None of the values below was calculated or measured; each is a machine-learned estimate of what the named method would yield. Some random noise has been added.

For diamond-cubic Ge (Fd-3m) containing an extra vanadium atom between lattice sites attached to a cluster of four Mg substituted next to a vacancy (remark: all defects neutral), surrogate HSE gives the incremental interstitial binding energy as 2.4 eV.
The short answer is that the surrogate HSE binding energy E_b for neutral defects (positive if bound) for a vacancy of O next to interstitial Ru in HfSiO4 (I41/amd) is 3.1 eV.
The predicted dopant segregation energy (positive if the dopant prefers the semiconductor interior to every interface site) for an interface between amorphous TaYO₄ and Si (001) containing an interstitial aluminum atom (remark: an idealized interface; a learned potential made the glass), using surrogate r²SCAN, is -2.23 eV.
Question: For the Zr_{Ge}–B_{i} pair in α-germanium, what is the binding energy (positive if they attract) (between neutral defects) in surrogate HSE? Answer: 1.7 eV.
The surrogate HSE value of the binding energy of the complex (neutral pair from neutral constituents, energy cost of separating the pair) for the (Ta(i)–H(C)) defect complex in 4H-SiC (P6_3mc) is about 5.38 eV.
Surrogate r²SCAN predicts the impurity-modified work of separation for NbO (110) coated with Nb (110), with an amount of oxygen equivalent to 3/4 ML at the boundary (remark: not checked against measurements) to be about 2.1 J/m^2.
Density functional theory with surrogate r²SCAN puts the interface segregation energy (referenced to the dopant inside the semiconductor, negative if the best interface site attracts it) for boron at an interstitial site placed at the amorphous Ti₀.₈B₀.₂O₁.₆₃N₀.₁₈-on-SiGe (001) interface (remark: an idealized interface; a learned potential made the glass) at -1.62 eV.
The surrogate r²SCAN result for the interface segregation energy of boron on a host lattice site at the interface between Os and Si (001) (remark: an idealized interface) is -0.9 eV.
Question: For a defect pair of the Ru interstitial and Al-site Y in rhombohedral perovskite lanthanum aluminum oxide, what is the E<sub>bind</sub> (isolated defects minus complex) for neutral defects in surrogate HSE? Answer: 0.8 eV.
Within the surrogate r²SCAN approximation, the relaxed separation work (lower of the values for leaving the impurity on the film or on the substrate) for a film of Ta (110) on bixbyite-structured In₂O₃ (110) with 12.4 boron atoms per square nanometre at the interface (remark: not checked against measurements) takes the value 1.97 J/m^2.
With the surrogate HSE functional, the pairing energy (> 0 is attractive) for neutral pair from neutral constituents for As on Zr's site next to C on Zr's site in HfZrO4 (Pc, an ordered alloy) works out to 0.1 eV.
If you need the energy of segregation (dopant at the optimal interface site minus dopant in the semiconductor) for the nickel interstitial in the interfacial region of amorphous SiO₁.₂₂N₀.₅₂/Si (001) (remark: an idealized interface; a learned potential made the glass), surrogate r²SCAN gives -0.2 eV.
